These calculated values have been blurred a little, so none is exact

According to approximate HSE06, a La_Hf substitution next to Y on the Hf site in polar orthorhombic HfO2 in Pca21 (remark: the host may rearrange around La_Hf–Y_Hf(+2); the host may rearrange around La_Hf–Y_Hf(+1)) has a depth of the +2/+1 level below the CBM of 6.03 eV.